Surrogate-model predictions for real and hypothetical materials (not first-principles results):

ML-HSE run on a-Al–Ge–Te–S (18 at.% Al, 16 at.% Ge, 19 at.% Te and 47 at.% S) (remark: a learned potential made the glass) finished: estimated band gap (tail states excluded) = 2.13 eV
ML-r²SCAN run on amorphous Si84Al16 oxide (remark: a learned potential made the glass) finished: estimated band gap Eg including band-tail states = 5.05 eV
ML-HSE run on amorphous Sr64Si28Sc8 oxide (remark: a learned potential made the glass) finished: estimated band gap Eg including band-tail states = 4.77 eV
ML-HSE run on a-Ge–As–Se (13 at.% Ge, 39 at.% As and 48 at.% Se) (remark: a learned potential made the glass) finished: estimated band gap (tail states excluded) = 2.07 eV